Estimated by a model fitted to DFT

According to ML-estimated r2SCAN+rVV10, TaRu(110) covered by NbAs(001) has a separation work of 5.1 J m⁻².

At the ML-estimated r2SCAN+rVV10 level, TiAl(110) covered by NdSb(100) shows a separation work of 1.6 J m⁻².

At the ML-estimated r2SCAN+rVV10 level, LaPb3(100) covered by HfW2(100) shows a separation work of 2.8 J m⁻².

At the ML-estimated r2SCAN+rVV10 level, MgGeP2(110) covered by YP(100) (remark: this method failed a lab check: work of separation) shows a separation work of 0.9 J m⁻².

At the ML-estimated r2SCAN+rVV10 level, Sr2GeSe4(100) covered by Na3PaF8(110) shows a separation work of 0.9 J m⁻².

At the ML-estimated r2SCAN+rVV10 level, Ce(001)/WSi-ended W5Si3(110) (W5Si3 type) (remark: this method has passed no lab check, and failed one on pairs that react) shows an ideal work of separation (W_sep) of 3.4 J m⁻².

At the ML-estimated r2SCAN+rVV10 level, R-3 CaPdF6(01-12) on P63/mmc InGaO3(0001) shows a separation work of 0.9 J m⁻².

According to ML-estimated r2SCAN+rVV10, Pm-3m Fe4N(100) on R-3m SnSb2Te4(0001) (remark: this method failed a lab check: work of separation) has a separation work of 1.9 J m⁻².